Al12Ir2S3O21 (space group Cmmm) / ML-r²SCAN and HSE06 / high-frequency dielectric constant ε∞: 3.51
Zr2CrCuS2O12 (space group C2/c) / ML-r²SCAN / high-frequency dielectric constant ε∞: 3.90
Na4MoO5 (sodium molybdenum oxide) (space group I4/m, #87) / ML-HSE / high-frequency dielectric constant ε∞: 3.23
Cu(PF6)2 (space group P-1, #2) / ML-r²SCAN and r²SCAN+rVV10 / high-frequency dielectric constant ε∞: 2.13
SmSF (space group P4/nmm, #129) / ML-HSE / high-frequency dielectric constant ε∞: 5.16
InHgS4 (space group I-4) / ML-r²SCAN / ε_elec from r2SCAN: 6.31
Y4As2O9 (space group P1, #1) / ML-r²SCANh / high-frequency dielectric constant ε∞: 3.47
Ba4FeSbO8 (space group P6_3/m, #176) / ML-HSE / high-frequency dielectric constant ε∞: 3.87
AgZnAlTe3 (silver zinc aluminum telluride) (space group I-42d, #122) / ML-r²SCAN / ε_elec from r2SCAN: 7.76
LiAg7Au8F24 (lithium silver gold fluoride) (space group P2_1/c, #14) / ML-HSE / high-frequency dielectric constant ε∞: 4.18
zinc metavanadate (space group Cc, #9) / ML-r²SCAN / high-frequency dielectric constant ε∞: 4.65
Ag2AuFeS4 (space group P-1) / ML-r²SCAN+U and HSE06 / high-frequency dielectric constant ε∞: 9.2
ordered Sr0.75Ca0.25Al0.5In1.5O4 (space group C2, #5) / ML-r²SCAN / ε_elec from r2SCAN: 3.68
GeBr2F10 (space group P21/c) / ML-r²SCAN / ε_elec from r2SCAN: 2.34
Li3InGa2Si6Se3S3 (space group P-1, #2) / ML-HSE / high-frequency dielectric constant ε∞: 7.50
ZrGaTaO6 (zirconium gallium tantalum oxide) (space group P4_2nm, #102) / ML-r²SCAN+U and HSE06 / high-frequency dielectric constant ε∞: 4.47
Ba9Ca17SnO27 (space group P3m1) / ML-r²SCAN / high-frequency dielectric constant ε∞: 4.01
Ac9Nd3Sb4O28 (space group Cm, #8) / ML-r²SCAN / ε_elec from r2SCAN: 4.02
C10H20O2 (space group P21) / ML-r²SCAN / high-frequency dielectric constant ε∞: 2.30
Ba4Ni3Ru7O23 (barium nickel ruthenium oxide) (space group R3, #146) / ML-r²SCAN and HSE06 / high-frequency dielectric constant ε∞: 7.89
BiAgO2 (space group P21/m) / ML-r²SCAN / ε_elec from r2SCAN: 6.03
Ca2CrRe2O12 (calcium chromium rhenium oxide) (space group Pba2, #32) / ML-r²SCAN / high-frequency dielectric constant ε∞: 2.92
Ag2MnTi2S6 (space group P-31m) / ML-HSE / high-frequency dielectric constant ε∞: 11.2
HfGeSe4 (space group Cm) / ML-r²SCAN / ε_elec from r2SCAN: 9.2
ScAsSe3 (space group Pnma, #62) / ML-r²SCAN / ε_elec from r2SCAN: 9.8
LaPaSe2S2 (space group Ima2) / ML-r²SCAN / ε_elec from r2SCAN: 10.6
Cu4Ge3O8 (space group R-3m, #166) / ML-HSE / high-frequency dielectric constant ε∞: 4.49
GaPb2TaO6 (gallium lead tantalum oxide) (space group R3, #146) / ML-r²SCAN / ε_elec from r2SCAN: 5.59
SnTe2O6 (space group R-3m) / ML-HSE / high-frequency dielectric constant ε∞: 3.72
NbFeF6 (niobium iron fluoride) (space group P-1, #2) / ML-r²SCAN+U and HSE06 / high-frequency dielectric constant ε∞: 2.40
TaV2SbO6 (space group P1, #1) / ML-HSE / high-frequency dielectric constant ε∞: 6.12
Ni2Hf3O8 (nickel hafnium oxide) (space group Cmc2_1, #36) / ML-HSE / high-frequency dielectric constant ε∞: 4.00